Surrogate-model predictions

Crystal, Space group, Case, Method, "E_b (neutral defects, energy released on pairing) [eV]"
alpha-SnO, #129, K-Sn pair (K_Sn–Snᵢ), ML-HSE06, 1.36
4H-SiC, -, H-Li pair (H_Si–Liᵢ), ML-predicted HSE06, 4.84